Estimated by a model fitted to DFT

We ran ML-estimated r²SCAN+rVV10 on the cobalt distannide (101)/hafnium nitride (100) interface and found that its work of separation is 1.74 J/m2.

When the CuBSe₂(110)/yttrium dititanate (110) interface is calculated with ML-estimated r²SCAN+rVV10, the work of separation is 0.36 J/m2.

We ran ML-estimated r²SCAN+rVV10 on Cmcm VB(010) on Fm-3m ZrO2(110) (remark: this method failed a lab check: work of separation) and found that its work of separation is 2.46 J/m2.

We ran ML-estimated r²SCAN+rVV10 on the Cu₃Au(111)/hexagonal carbon(0001) interface and found that its work of separation is 0.43 J/m2.

We ran ML-estimated r²SCAN+rVV10 on the manganese bismuth (101̄0)/magnesium stannide (110) interface (remark: this method failed a lab check: work of separation) and found that its work of separation is 0.86 J/m2.

We ran ML-estimated r²SCAN+rVV10 on Pm-3m VRh3(100) on Pm-3m SrTl(100) and found that its work of separation is 2.95 J/m2.

We ran ML-estimated r²SCAN+rVV10 on the RbErS₂(101̄4)/tungsten diselenide (0001) interface and found that its work of separation is 0.33 J/m2.

When WSi-terminated pentatungsten trisilicide (110) (W5Si3 structure) covered by silver(111) is calculated with ML-estimated r²SCAN+rVV10 (remark: this method has passed no lab check, and failed one on pairs that react), the work of separation is 2.81 J/m2.

We ran ML-estimated r²SCAN+rVV10 on the titanium carbide (100)/MnGa(001) interface and found that its work of separation is 3.14 J/m2.

When the niobium diarsenide (001)/potassium zinc fluoride (110) interface is calculated with ML-estimated r²SCAN+rVV10 (remark: this method failed a lab check: work of separation), the work of separation is 1.13 J/m2.

We ran ML-estimated r²SCAN+rVV10 on the hafnium monosilicide (001)/diiron boride (001) interface and found that its work of separation is 3.82 J/m2.

When the NbIr(110)/dihafnium sulfide (0001) interface is calculated with ML-estimated r²SCAN+rVV10, the work of separation is 4.79 J/m2.

We ran ML-estimated r²SCAN+rVV10 on Im-3m W(110) on P63/m Nb3S4(11-20) and found that its work of separation is 2.29 J/m2.

When the CaAg(010)/terbium arsenide (100) interface is calculated with ML-estimated r²SCAN+rVV10, the work of separation is 1.29 J/m2.

We ran ML-estimated r²SCAN+rVV10 on the nickel monosilicide (001)/CaMg₂As₂(101̄1) interface (remark: this method failed a lab check: work of separation) and found that its work of separation is 1.23 J/m2.

We ran ML-estimated r²SCAN+rVV10 on the SrSn(010)/Co₂MnAl(111) interface and found that its work of separation is 1.94 J/m2.

We ran ML-estimated r²SCAN+rVV10 on WC-terminated ditungsten carbide (110) (ζ-Fe2N structure) covered by magnesium(0001) (remark: this method has passed no lab check, and failed one on pairs that react) and found that its work of separation is 2.83 J/m2.

When the PdCoO₂(011̄5)/cesium auride (110) interface is calculated with ML-estimated r²SCAN+rVV10 (remark: this method failed a lab check: work of separation), the work of separation is 1.14 J/m2.

When R-3 Ba2BiSbO6(10-11) on I41/amd ThSiO4(110) is calculated with ML-estimated r²SCAN+rVV10, the work of separation is 1.28 J/m2.

When the titanium nitride (100)/calcium selenide (100) interface is calculated with ML-estimated r²SCAN+rVV10 (remark: this method failed a lab check: work of separation), the work of separation is 0.63 J/m2.

We ran ML-estimated r²SCAN+rVV10 on the nickel nitride (0001)/zirconium carbide (100) interface and found that its work of separation is 3.39 J/m2.

When the silver(100)/LuRh₂(110) interface is calculated with ML-estimated r²SCAN+rVV10, the work of separation is 2.62 J/m2.

We ran ML-estimated r²SCAN+rVV10 on zirconia(111) (baddeleyite structure) covered by zirconium(0001) (remark: this method failed a lab check: a work of adhesion's change between two substrates) and found that its work of separation is 2.31 J/m2.

We ran ML-estimated r²SCAN+rVV10 on the cadmium(101̄1)/indium(110) interface and found that its work of separation is 1.04 J/m2.